| compound | space group | functional | remark | result |
|---|---|---|---|---|
| Cl2F3O10Rb5Si5 | P21/m | ML-r²SCAN shifted to the HSE06 gap | - | birefringence at 589 nm 0.0170 |
| ordered Zr0.5Ti0.5Zn3 | P-6m2 | ML-r²SCAN | - | interband ε2 (1.25 eV) 26.5 |
| Li(110)/scheelite-structured CaWO4(001) | - | ML-r²SCAN+rVV10 | this method failed a lab check | contact angle 27 degrees |
| La3Sc2N6 | I4/mmm | ML-r²SCAN | - | volume 15.2 Å³/atom |
| Nb(110) on SnO2-ended BaSnO3(001) (cubic perovskite structure) | - | ML-r²SCAN+rVV10 | this method failed a lab check | contact angle 74 degrees |
| H23Ru2C32Br4N5O6 | Pm | ML-r²SCAN+rVV10 | - | elastic constant (C66) 8.0 GPa |
| TaNb4Zn5 | P4/mmm | ML-r²SCAN | - | permittivity at 633 nm (ε2) 19.9 |
| CrNiO6Sn | P-1 | ML-HSE06 | - | electronic polarisability 14.4 Å³ per formula unit |